Estimated by a model fitted to DFT

ML-estimated r2SCAN predicts that migration of interstitial Ta in MoS2 in P63/mmc (bulk 2H, charge 0) has a rate-limiting migration barrier of 1.59 eV.

surrogate HSE06 gives interstitially diffusing Cd, q = +2 in SnO2 (rutile) a long-range migration barrier of 0.19 eV.

ML-predicted r2SCAN gives Mo atom at an interstitial site [+2] in 4H-SiC a migration barrier of 3.05 eV.

ML-predicted r2SCAN predicts that C atom at an interstitial site with charge 0 in ZnSe (zinc-blende) has a migration barrier of 0.97 eV.

estimated HSE06 predicts that Ta_Si + V_Si complex in the +2 charge state in silicon has a long-range migration barrier of 2.29 eV.

surrogate HSE06 predicts that the 0 state of Fe on interstitial sites in α-Al2O3 has a migration energy of 2.1 eV.

ML-predicted HSE06 predicts that N atom at an interstitial site [-3] in HfO2 (monoclinic) has a long-range migration barrier of 2.33 eV.

surrogate r2SCAN gives Lu on the N site paired with a N vacancy in TaN (WC-type) a long-range migration barrier of 4.92 eV.

surrogate r2SCAN predicts that Mg substituting Ti and migrating via a Ti vacancy in TiSi2 in Fddd (C54) has a hopping barrier for long-range diffusion of 3.8 eV.

ML-estimated r2SCAN gives Hf migration by the interstitial mechanism in GaP in F-43m (zinc-blende, charge +4) a migration barrier of 2.25 eV.

ML-estimated HSE06 predicts that Sn migration by the interstitial mechanism in SiGe in F-43m (ordered zinc-blende, charge +1) has a migration energy of 1.44 eV.

ML-predicted HSE06 gives the As_F-V_F pair [+1] in CaF2 in Fm-3m (fluorite-type) a migration barrier of 1.81 eV.

surrogate HSE06 predicts that Cr migration by the interstitial mechanism in SnO in P4/nmm (tetragonal, charge +1) has a migration barrier of 0.63 eV.

estimated r2SCAN predicts that Cd(Au) diffusing via V(Au) in Au (fcc) has a rate-limiting migration barrier of 0.9 eV.

ML-predicted r2SCAN gives the +5 state of the interstitial Ta atom in hexagonal La2O3 an energy barrier for diffusion (excluding formation) of 2.27 eV.

estimated r2SCAN predicts that Pt atom at an interstitial site, q = +2 in β-Si3N4 has an energy barrier for diffusion (excluding formation) of 0.64 eV.

ML-HSE06 gives Fe on interstitial sites in the +1 charge state in garnet Y3Al5O12 a long-range migration barrier of 0.44 eV.

ML-estimated r2SCAN gives mobile interstitial Ni in the +1 charge state in orthorhombic YF3 a long-range migration barrier of 1.19 eV.

ML-r2SCAN gives mobile interstitial Zr [+2] in wurtzite BeO a migration barrier of 1.84 eV.

ML-estimated r2SCAN gives S(i) in the -2 charge state in wurtzite GaN a migration barrier of 1.27 eV.

ML-estimated HSE06 gives mobile interstitial Cd in charge state +2 in AlN (wurtzite) a migration barrier of 0.95 eV.

ML-estimated r2SCAN predicts that interstitial helium diffusion in ZnTe in F-43m (zinc-blende, charge +2) has a migration barrier of 0.73 eV.

estimated HSE06 predicts that H interstitial carrying total charge -1 in ZnO in P63mc (wurtzite) has a diffusion barrier of 1.17 eV.

surrogate HSE06 gives Pd migration by the interstitial mechanism in MgO in Fm-3m (rock-salt, charge +1) a migration enthalpy of 0.51 eV.